Estimated by a model fitted to DFT

{"formula": "anatase TiO2", "case": "Si on Ti's site next to interstitial K", "xc": "ML-predicted HSE06", "energy gain upon Si_Ti(0) + K_i(+1) → Si_Ti–K_i(+1) [eV]": 0.24}
{"formula": "wurtzite ZnO", "sg": "P63mc", "case": "nearest-neighbour pair of Ag on the Zn sublattice and interstitial Ni", "xc": "ML-estimated HSE06", "remark": "shallow levels aren't counted", "transition level above valence band (+2/+1) [eV]": 0.18}
{"formula": "3C-GaP", "case": "In_Ga-Cl_i pair", "xc": "estimated HSE06", "binding energy for E_F pinned at the conduction band's bottom [eV]": 0.18}
{"formula": "hexagonal La2O3", "case": "I_O–V_O complex [+1]", "xc": "ML-r2SCAN", "migration enthalpy [eV]": 2.88}